crystal	symmetry	functional	effective hole mass for density of states calculations [m₀]
MnO8S2Ti	P21/m	ML-r2SCAN+U	11.6
LaN6NbTa2	Cm	ML-r²SCAN	1.60
Mg3P2Si4O14	C2/c	ML-r2SCAN+U	10.4
C18H20K2O12	P-1	ML-r2SCAN+rVV10	9.4